Estimated by a model fitted to DFT

formula, space group, case, method, result
baddeleyite (ZrO₂), -, defect pair of an interstitial Ni atom and an interstitial Li atom, ML-HSE06, complex binding energy (> 0 is attractive) for Fermi level at the host's own trapped hole's level -0.43 eV
4H-SiC, -, defect pair of an interstitial F atom and a B-for-C substitution, ML-predicted HSE06, complex binding energy (> 0 is attractive) for B_C[+1] + Fᵢ[+1] ⇌ (B_C-Fᵢ)[+2] 2.4 eV
β-Si₃N₄, P6₃/m, defect pair of a vacant N site and an As-for-Si substitution, estimated HSE06, complex binding energy (> 0 is attractive) for As_Si[−1] + Va_N[−2] ⇌ (As_Si-Va_N)[−3] 2.04 eV
monoclinic HfO2, P21/c, interstitial C next to interstitial Co, ML-estimated HSE06, complex binding energy (> 0 is attractive) for Cᵢ[+4] + Coᵢ[+1] ⇌ (Cᵢ-Coᵢ)[+5] -0.59 eV
wurtzite GaN, -, defect pair of an interstitial Ni atom and a Mg-for-Ga substitution, surrogate HSE06, complex binding energy (> 0 is attractive) for Mg_Ga[−1] + Niᵢ[+2] ⇌ (Mg_Ga-Niᵢ)[+1] 1.49 eV
zinc-blende GaAs, F-43m, Ge on Ga's site next to K on Ga's site, estimated HSE06, complex binding energy (> 0 is attractive) for Ge_Ga[+1] + K_Ga[−1] ⇌ (Ge_Ga-K_Ga)[0] 0.48 eV
diamond cubic Si, Fd3̄m, defect pair of Ti on a lattice site and Te on a lattice site, ML-predicted HSE06, complex binding energy (> 0 is attractive) for Te_Si[+2] + Ti_Si[0] ⇌ (Te_Si-Ti_Si)[+2] 0.49 eV
ZnGaInO₄, P2/m, "defect pair of an interstitial vanadium atom and a N-for-O substitution, alloy with ordered site occupancy", estimated HSE06, complex binding energy (> 0 is attractive) for N_O[0] + vanadiumᵢ[+3] ⇌ (N_O-vanadiumᵢ)[+3] 0.24 eV
wurtzite ZnO, P63mc, Ti on Zn's site next to Zr on Zn's site, surrogate HSE06, complex binding energy (> 0 is attractive) for Ti_Zn[+1] + Zr_Zn[+2] + e⁻ ⇌ (Ti_Zn-Zr_Zn)[+2] -0.34 eV
diamond-cubic Ge, Fd3̄m, defect pair of an interstitial N atom and Te on a lattice site, ML-estimated HSE06, complex binding energy (> 0 is attractive) for Te_Ge[+2] + Nᵢ[−1] ⇌ (Te_Ge-Nᵢ)[+1] 1.09 eV
α-Al2O3, R-3c, P on Al's site next to W on Al's site, ML-predicted HSE06, complex binding energy (> 0 is attractive) for P_Al[−4] + W_Al[−1] ⇌ (P_Al-W_Al)[−5] 1.06 eV